Within ML-DFT-r2SCAN, the (001) surface of CaSP2O7 [Imma] (from the bulk band edges) is found to have an ionization potential (IP) of 7.60 eV.